Estimated by a model fitted to DFT

A single Fe interstitial and S on the N sublattice side by side in wurtzite AlN (P63mc) was studied in ML-predicted HSE06 (remark: shallow levels aren't counted), where its ε(0/-1) − E_V equals 5.59 eV.

In occupying one Ga site directly beside the Li interstitial in β-Ga2O3 was studied in ML-predicted HSE06, where its Fermi-level-dependent binding energy at mid-gap equals 0.03 eV.

A vacancy of Hf next to interstitial Co in HfO2 (Pca21) was studied in ML-estimated HSE06, where its binding energy (positive if they attract) (v_Hf(-4) + Co_i(+3) → v_Hf–Co_i(-1)) equals 4.97 eV.

The nearest-neighbour pair of one Si atom in place of a host Ti atom and the Cu_Ti substitutional defect in anatase (TiO2) was studied in ML-estimated HSE06, where its binding energy of the -3 complex equals 0.34 eV.

O at an interstitial site as a nearest neighbour of the Y-on-In substitution in crystalline InGaZnO4, with Ga and Zn ordered in rows was studied in estimated HSE06, where its E_B (neutral) equals 0.32 eV.

Within ML-estimated HSE06, In substituting for Si immediately neighbouring the Be_i defect in silicon is found to have a complex binding energy for total charge +1 of 1.24 eV.

Mg on the Ga site paired with a Mn interstitial in wurtzite GaN (P63mc) was studied in surrogate HSE06 (remark: shallow levels aren't counted), where its transition level above valence band (+1/0) equals 2.21 eV.

Within ML-predicted HSE06, Pd substituting for C beside substitutional Be on the C sublattice in diamond (C) (remark: shallow levels aren't counted) is found to have an energy of the +2/+1 transition below the conduction band bottom of 5.24 eV.

Within ML-HSE06, substitutional Al on the Zr site immediately neighbouring Ca at a site normally held by Hf in HfZrO4 (Pc) (an ordered alloy) (remark: shallow levels aren't counted) is found to have a CBM-referenced depth of ε(0/-1) of 4.5 eV.

In at a B site next to a V_B vacancy in zinc-blende BN was studied in ML-estimated HSE06 (remark: shallow levels aren't counted), where its ε(+1/0) referenced to the valence band edge equals 0.61 eV.

Within estimated HSE06, the Mg_Si-Si_O complex in alpha-quartz SiO2 (P3221) is found to have a fixed-charge binding energy (q = -3) of -1 eV.

The Be_C-Hf_C complex in 3C-SiC (F-43m) was studied in ML-estimated HSE06 (remark: shallow levels aren't counted), where its transition level above valence band (0/-1) equals 1.73 eV.